formula, symmetry, system, method, mean in-plane tensile surface stress [N/m]
Pd3V, Fm-3m, (100) surface, ML-r2SCAN meta-GGA, 1.8
orthorhombic CuCSe(010) slab, Pnma, -, ML-r2SCAN meta-GGA, 0.4
MnPb3, Pm-3m, (110) surface, ML-r2SCAN meta-GGA, 0.4
tetragonal Ti2Te(100) slab, I4/mcm, -, ML-r2SCAN meta-GGA, 0.4
monoclinic LaSc2In2(100) slab, C2/m, -, ML-r2SCAN meta-GGA, 0.7
CdZnTe2, Cm, (010) surface, ML-r2SCAN+rVV10, 0.3
SrMg2O3, Immm, (011) surface, ML-r2SCAN meta-GGA, 1.1
cubic PdTl(110) slab, Pm-3m, -, ML-r2SCAN meta-GGA, 2.2
tetragonal Ag2CdGeSe4(110) slab, I-42m, -, ML-r2SCAN+rVV10, 0.4
hexagonal FeCuGa(10-10) slab, P63/mmc, -, ML-r2SCAN meta-GGA, 2.6
rhombohedral CaNi(SiO3)2(01-12) slab, R-3, -, ML-r2SCAN+U, 1.0
hexagonal LaMn3Ni2(11-20) slab, P-6m2, -, ML-r2SCAN meta-GGA, 0.6
monoclinic ZrCr5Pd3(10-1) slab, P21/m, -, ML-r2SCAN meta-GGA, 0.9
Zr5BN4, I4/m, (100) surface, ML-r2SCAN meta-GGA, 2.2
monoclinic MgY2F8(11-1) slab, P21/c, -, ML-r2SCAN meta-GGA, 1.2
tetragonal pentatantalum trisilicide(103) slab, I4/mcm, -, ML-r2SCAN meta-GGA, 3.0
orthorhombic MgBe2Te6(110) slab, Pnnm, -, ML-r2SCAN+rVV10, 0.3
tetragonal BaCr2P2(101) slab, P4/mmm, -, ML-r2SCAN meta-GGA, 0.2
MgHg2Te3, Cmc21, (010) surface, ML-r2SCAN+rVV10, 0.2
tetragonal PrRhIn5(112) slab, P4/mmm, -, ML-r2SCAN meta-GGA, 1.6
tetragonal InLuSb2(001) slab, I-42d, -, ML-r2SCAN+rVV10, 0.5
monoclinic iron(III) tantalate(010) slab, P2/c, -, ML-r2SCAN+U, 2.0
orthorhombic LiY(010) slab, Fdd2, -, ML-r2SCAN meta-GGA, 0.3
tetragonal TiGeO4(110) slab, I41/a, -, ML-r2SCAN meta-GGA, 0.5
tetragonal Hf5SiSe4(001) slab, I4/m, -, ML-r2SCAN meta-GGA, 1.1
tetragonal SrCr2As2(103) slab, I4/mmm, -, ML-r2SCAN meta-GGA, 0.6
tetragonal Bi2OSe2(001) slab, P4/nmm, -, ML-r2SCAN+rVV10, 0.5
tetragonal CaAu2Ga2(101) slab, I4/mmm, -, ML-r2SCAN meta-GGA, 0.5
La3CuNiIr3Pd6, P4/mmm, (001) surface, ML-r2SCAN meta-GGA, 1.2
orthorhombic Ba3AlAs3(100) slab, Cmce, -, ML-r2SCAN+rVV10, 0.7
CsUVO6, P21/c, (001) surface, ML-r2SCAN meta-GGA, 0.1
hexagonal Li2B3C3(11-22) slab, P63/mcm, -, ML-r2SCAN meta-GGA, 0.3